Neural-network predictions

[ML-HSE06 + spin-orbit coupling] AlxGa1−xSb (x = 0.625)–MgSe1−xTex (x = 0.6875) heterointerface grown on MgTe(110) (remark: this method failed a lab check): band offset CBM(second layer) − CBM(first layer) = 0.3 eV
[ML-HSE06 + spin-orbit coupling] InxGa1−xAs (x = 0.4375)–InxAl1−xP (x = 0.5625) heterointerface grown on In0.875Al0.125P(110) (remark: this method failed a lab check): band offset CBM(second layer) − CBM(first layer) = 0.6 eV
[ML-HSE06 + spin-orbit coupling] In0.1875Al0.6875Ga0.125As0.5Sb0.5/In0.6875Ga0.3125As0.5P0.5 on Zn0.625Mg0.375Se(001) (remark: this method failed a lab check): band offset CBM(second layer) − CBM(first layer) = -0.6 eV
[ML-HSE06 + spin-orbit coupling] Si1−xGex (x = 0.65625)–Si1−xGex (x = 0.5625) heterointerface grown on AlAs(001) (remark: this method failed a lab check): band offset CBM(second layer) − CBM(first layer) = -0.1 eV
[ML-HSE06 + spin-orbit coupling] In0.625Ga0.375P0.1875Sb0.8125/In0.4375Al0.5625As0.875P0.125 on GaSb(001) (remark: this method failed a lab check): band offset CBM(second layer) − CBM(first layer) = 0.1 eV
[ML-HSE06 + spin-orbit coupling] GaAs0.3125Sb0.6875/In0.75Al0.25As0.75P0.25 on AlAs0.6875Sb0.3125(001) (remark: this method failed a lab check): band offset CBM(second layer) − CBM(first layer) = -0.3 eV
[ML-HSE06 + spin-orbit coupling] In0.9375Al0.0625As0.5625P0.4375/Al0.8125Ga0.1875As on GaP0.6875Sb0.3125(001) (remark: this method failed a lab check): band offset CBM(second layer) − CBM(first layer) = 0.5 eV
[ML-HSE06 + spin-orbit coupling] GaSb–In0.625Al0.0625Ga0.3125As0.75Sb0.25 heterointerface grown on InAs(001) (remark: this method failed a lab check): band offset CBM(second layer) − CBM(first layer) = -0.7 eV
[ML-HSE06 + spin-orbit coupling] In0.75Al0.25As0.3125P0.125Sb0.5625–MgTe heterointerface grown on CdTe(001) (remark: this method failed a lab check): band offset CBM(second layer) − CBM(first layer) = 1.4 eV
[ML-HSE06 + spin-orbit coupling] MgxZn1−xO (x = 0.1875)–AlxGa1−xN (x = 0.75) heterointerface grown on ZnO(0001) (remark: this method failed a lab check): band offset CBM(second layer) − CBM(first layer) = 1.0 eV
[ML-HSE06 + spin-orbit coupling] Hg0.25Mg0.75Se0.75Te0.25–InAs heterointerface grown on Al0.5625Ga0.4375Sb(001) (remark: this method failed a lab check): band offset CBM(second layer) − CBM(first layer) = -0.8 eV
[ML-HSE06 + spin-orbit coupling] In0.3125Ga0.6875As0.25Sb0.75–Al0.5Ga0.5As0.4375Sb0.5625 heterointerface grown on In0.75Al0.25As(001) (remark: this method failed a lab check): band offset CBM(second layer) − CBM(first layer) = 0.5 eV
[ML-HSE06 + spin-orbit coupling] ZnS1−xSex (x = 0.9375)–ZnxCd1−xS (x = 0.375) heterointerface grown on ZnSe(001) (remark: this method failed a lab check): band offset CBM(second layer) − CBM(first layer) = -0.5 eV
[ML-HSE06 + spin-orbit coupling] Si0.71875Ge0.15625Sn0.125/In0.5Al0.5P on Si0.75Ge0.25(001) (remark: this method failed a lab check): band offset CBM(second layer) − CBM(first layer) = 0.2 eV
[ML-HSE06 + spin-orbit coupling] In0.25Al0.75As0.25P0.75–In0.4375Al0.5Ga0.0625P heterointerface grown on GaAs(001) (remark: this method failed a lab check): band offset CBM(second layer) − CBM(first layer) = 0.1 eV
[ML-HSE06 + spin-orbit coupling] InxGa1−xAs (x = 0.0625)–InxAl1−xAs (x = 0.0625) heterointerface grown on In0.25Al0.75As(001) (remark: this method failed a lab check): band offset CBM(second layer) − CBM(first layer) = 0.4 eV